Estimated by a model fitted to DFT

tetragonal BaSrTi2O6 (110) [perovskite (100)] on hexagonal CuScO2 (11-20) | surrogate r2SCAN+rVV10 | work of separation: 1.6 J/m²
P63/mmc Co(10-11) on I4/mmm NbPd3(101) | surrogate r2SCAN+rVV10 | work of separation: 4.88 J/m²
cubic LuPd (110) on α-W (110) | surrogate r2SCAN+rVV10 | work of separation: 3.55 J/m²
tetragonal PaAs2 (001) on orthorhombic SnS (100) | surrogate r2SCAN+rVV10 (remark: this method failed a lab check: work of separation) | work of separation: 0.47 J/m²
cubic NiAl (111) on cubic SrF2 (111) | surrogate r2SCAN+rVV10 (remark: this method failed a lab check: work of separation) | work of separation: 1.28 J/m²
cubic Laves phase HfMo2 (100) on β′-TaRu (111) | surrogate r2SCAN+rVV10 | work of separation: 5.2 J/m²
cubic HfN (100) on cubic BN (100) | surrogate r2SCAN+rVV10 (remark: this method failed a lab check: work of separation) | work of separation: 2.97 J/m²
bcc V (100) on orthorhombic Si2N2O (100) | surrogate r2SCAN+rVV10 (remark: this method failed a lab check: work of separation) | work of separation: 3.26 J/m²
trigonal Ta2C (10-10) on hexagonal BaAgSb (10-12) | surrogate r2SCAN+rVV10 (remark: this method failed a lab check: work of separation) | work of separation: 2.2 J/m²
WC-type ZrTe (10-10) on β-BeO2H2 (011) | surrogate r2SCAN+rVV10 (remark: this method failed a lab check: work of separation) | work of separation: 0.26 J/m²
WC-type ZrTe (10-10) on hexagonal ZrNi3 (0001) | surrogate r2SCAN+rVV10 | work of separation: 1.73 J/m²
tetragonal Sr2ZnN2 (001) on tetragonal Ba3TiS5 (001) | surrogate r2SCAN+rVV10 | work of separation: 0.56 J/m²
hexagonal WN (10-12) on cubic InP (110) | surrogate r2SCAN+rVV10 (remark: this method failed a lab check: work of separation) | work of separation: 2.77 J/m²
W (110)/ZrSi2 (001) | surrogate r2SCAN+rVV10 (remark: this method has passed no lab check, and failed one on pairs that react) | work of separation: 4.13 J/m²
cubic LaB6 (111) on CsCl-type HoHg (111) | surrogate r2SCAN+rVV10 | work of separation: 2.04 J/m²
I4/mcm CoSn2(101) on P42/nmc HfO2(001) | surrogate r2SCAN+rVV10 (remark: this method failed a lab check: work of separation) | work of separation: 0.47 J/m²